Machine-learning estimates for known or invented materials.

amorphous Zr67Al23Hf10 oxide by ML-r2SCAN (remark: a learned potential made the glass) → ε(0) 20.2
a-Si–B–C–N (53 at.% Si, 22 at.% B, 8 at.% C and 17 at.% N, ρ = 2.080 g/cm³) by ML-r2SCAN (remark: a learned potential made the glass) → ε(0) 15.0